| formula | symmetry | method | ν of the strongest IR band [cm-1] |
|---|---|---|---|
| silver gallium oxide (AgGaO2) | R-3m, No. 166 | ML-r2SCAN+U and PBEsol+U | 393 |
| lanthanum chromate(V) (LaCrO4) | P21/c, No. 14 | ML-r2SCAN+U and HSE06 | 749 |